Approximate values from a learned model for real and hypothetical materials (not simulated directly)

potassium (110) on X2 oxyorthosilicate-type yttrium orthosilicate (−111) by ML-r²SCAN+rVV10 with HSE06 band edges → Schottky barrier Φ_n 1.70 eV